Task: estimate the ML-DFT-r2SCAN result for Sc<sub>8</sub>SiTe<sub>3</sub> [Pm].
Answer: E<sub>coh</sub> 4.54 eV per atom

Task: estimate the ML-r²SCAN+rVV10 result for Li<sub>2</sub>LaBiS<sub>4</sub> [P2/m].
Answer: formation enthalpy with spin-orbit coupling -1.43 eV per atom

Task: estimate the ML-DFT-r2SCAN result for Sc<sub>3</sub>Hf<sub>5</sub>N<sub>8</sub> [R-3m].
Answer: DOS at the Fermi level 0.238 per eV per atom

Q: What does ML-DFT-r2SCAN give for Y<sub>2</sub>LuZn<sub>3</sub>Sb<sub>3</sub>O<sub>3</sub> [P4/nmm]?
A: The infrared intensity sum is 8580 km/mol.

Task: estimate the ML-r²SCAN+rVV10 result for amorphous Al64Sr15La13Nb8 oxide (remark: a learned potential made the glass).
Answer: mean cationic coordination number ⟨CN⟩ 5.19

Q: What does ML-HSEsol, of the electrons alone, at long wavelengths give for NaThLiAs2 [P-3m1]?
A: The refractive index is 3.02.

Q: What does ML-DFT-r2SCAN give for Co<sub>5</sub>In [P-62m]?
A: The minimum unscreened ħω_p over polarizations is 5.24 eV.

Task: estimate the ML-DFT-r2SCAN result for CaCr(BO<sub>3</sub>)<sub>2</sub> [R-3].
Answer: glass limit of κ<sub>lat</sub> 1.94 W/(m·K)

Task: estimate the ML-DFT-r2SCAN result for Ti5Se2Bi2 [Cmce].
Answer: ρ 7.57 g/cm3

Task: estimate the ML-r²SCAN+U result for InTi<sub>2</sub>F<sub>8</sub> [Immm].
Answer: ρλ 96 ×10⁻¹⁶ Ω m²

Q: What does ML-r²SCAN+rVV10, against HSE06's band edges give for the Sb<sub>C</sub> defect in AgC<sub>6</sub>F<sub>5</sub> [Cmcm]?
A: The ionization energy of the deepest defect level, measured from the nearer band edge is 1.59 eV.

Task: estimate the ML-r²SCAN+rVV10 result for Tb<sub>3</sub>NTe<sub>3</sub> [P2<sub>1</sub>/c] (remark: 4f levels left out).
Answer: estimated band gap including spin-orbit coupling 1.25 eV